According to ML-r2SCAN with HSE06 band edges, a phosphorus substitutional on silicon in tetragonal BeSiSb2 (I-42d) (remark: further charges may be stable) has an E(+/0) - E_VBM of 0.75 eV.
At the ML-HSE06 level, a fluorine substitutional on oxygen in triclinic Mg2(Se2O5)(SeO3) (P-1) (remark: further charges may be stable) shows an E(+/0) - E_VBM of 2.59 eV.
According to ML-r2SCAN+rVV10 with HSE06 band edges, a hydrogen interstitial in monoclinic AgZn2AlSe3S (Cm) (remark: further charges may be stable) has an E(+/0) - E_VBM of 1.56 eV.
At the ML-HSE06 level, Te on Al's site in BaAl2Te4 (I-4) (remark: further charges may be stable) shows an E(+/0) - E_VBM of 0.96 eV.
According to ML-r2SCAN with HSE06 band edges, interstitial oxygen in triclinic ZnSc2CrO6 (P-1) (remark: further charges may be stable) has an E(+/0) - E_VBM of 0.88 eV.
According to ML-HSE06, interstitial oxygen in hexagonal K2PdO3 (P6_3/mcm) (remark: further charges may be stable) has an E(+/0) - E_VBM of 0.46 eV.
According to ML-r2SCAN with HSE06 band edges, interstitial oxygen in orthorhombic K2SO4 (Pca2_1) (remark: further charges may be stable) has an E(+/0) - E_VBM of 1.26 eV.
According to ML-DD-RSH-CAM, interstitial aluminum in rhombohedral Ba3Al3P5 (R-3c) (remark: further charges may be stable) has an E(+/0) - E_VBM of 1.85 eV.
At the ML-r2SCAN+rVV10 with HSE06 band edges level, an antimony substitutional on tin in tetragonal MgCdSn2As4 (I-4) (remark: further charges may be stable) shows an E(+/0) - E_VBM of 0.81 eV.
According to ML-r2SCAN with HSE06 band edges, the indium vacancy in rhombohedral In6MoO12 (R-3) (remark: further charges may be stable) has an E(+/0) - E_VBM of 1.75 eV.
At the ML-HSE06 level, the hydrogen vacancy in monoclinic C10H10Br2N6O2Zn (P2_1/m) (remark: further charges may be stable) shows an E(+/0) - E_VBM of 1.43 eV.
According to ML-DD-RSH-CAM, As on Ge's site in ZnGeN2 (I-42d) (remark: further charges may be stable) has an E(+/0) - E_VBM of 3.33 eV.
According to ML-HSE06, a chlorine substitutional on sulfur in monoclinic RuTeS (P2_1/c) (remark: further charges may be stable) has an E(+/0) - E_VBM of 0.96 eV.
According to ML-r2SCAN+rVV10 with HSE06 band edges, an oxygen substitutional on phosphorus in orthorhombic Na2SnGeP2 (Pmc2_1) (remark: further charges may be stable) has an E(+/0) - E_VBM of 0.57 eV.
According to ML-HSE06, interstitial copper in monoclinic Cu4SiGeO8 (Cc) (remark: further charges may be stable) has an E(+/0) - E_VBM of 2.70 eV.
At the ML-r2SCAN with HSE06 band edges level, Se on F's site in AlF3 (Cmcm) (remark: further charges may be stable) shows an E(+/0) - E_VBM of 3.83 eV.
According to ML-HSE06, a hydrogen interstitial in monoclinic Ga4TiO8 (C2/m) (remark: further charges may be stable) has an E(+/0) - E_VBM of 3.56 eV.
At the ML-DD-RSH-CAM level, the oxygen vacancy in rhombohedral Na4TlY3O8 (R-3m) (remark: further charges may be stable) shows an E(+/0) - E_VBM of 3.29 eV.
According to ML-r2SCAN+rVV10 with HSE06 band edges, a germanium substitutional on lithium in orthorhombic K2NaLi3Ag6Cl12 (Pca2_1) (remark: further charges may be stable) has an E(+/0) - E_VBM of 2.06 eV.
According to ML-r2SCAN+rVV10 with HSE06 band edges, interstitial Ag in YAgSe2 (P-421m) (remark: further charges may be stable) has an E(+/0) - E_VBM of 1.84 eV.
At the ML-r2SCAN+rVV10 with HSE06 band edges level, a phosphorus-on-arsenic antisite defect in monoclinic ZnGa2GeAsP3 (Cm) (remark: further charges may be stable) shows an E(+/0) - E_VBM of 0.01 eV.
According to ML-r2SCAN with HSE06 band edges, the yttrium vacancy in trigonal YIn2O4F (P3_2) (remark: further charges may be stable) has an E(+/0) - E_VBM of 1.22 eV.
At the ML-HSE06 level, interstitial copper in orthorhombic BiCuO2 (Immm) (remark: further charges may be stable) shows an E(+/0) - E_VBM of 1.52 eV.
At the ML-r2SCAN with HSE06 band edges level, a copper substitutional on lithium in cubic Li6CdCl8 (Fm-3m) (remark: further charges may be stable) shows an E(+/0) - E_VBM of 2.05 eV.
At the ML-r2SCAN with HSE06 band edges level, a phosphorus substitutional on carbon in cubic Sc4C3 (I-43d) (remark: further charges may be stable) shows an E(+/0) - E_VBM of 0.98 eV.
According to ML-DD-RSH-CAM, a hydrogen substitutional on barium in orthorhombic BaTa8O14 (Pbam) (remark: further charges may be stable) has an E(+/0) - E_VBM of 0.75 eV.
According to ML-DD-RSH-CAM, Al on Zn's site in Zn2V2O7 (C2/c) (remark: further charges may be stable) has an E(+/0) - E_VBM of 3.61 eV.
At the ML-HSE06 level, O vacancy in RbPO3NH3 (P63) (remark: further charges may be stable) shows an E(+/0) - E_VBM of 2.43 eV.
At the ML-DD-RSH-CAM level, a silicon substitutional on strontium in monoclinic SrMoO4 (P2/c) (remark: further charges may be stable) shows an E(+/0) - E_VBM of 4.60 eV.
At the ML-DD-RSH-CAM level, the oxygen vacancy in orthorhombic Ba2ZnO3 (Pnma) (remark: further charges may be stable) shows an E(+/0) - E_VBM of 3.85 eV.
At the ML-r2SCAN+rVV10 with HSE06 band edges level, a chlorine substitutional on selenium in hexagonal MoSeS (P6_3mc) (remark: further charges may be stable) shows an E(+/0) - E_VBM of 0.94 eV.
According to ML-HSE06, a zirconium substitutional on scandium in tetragonal AgScGeTe4 (I-4) (remark: further charges may be stable) has an E(+/0) - E_VBM of 1.06 eV.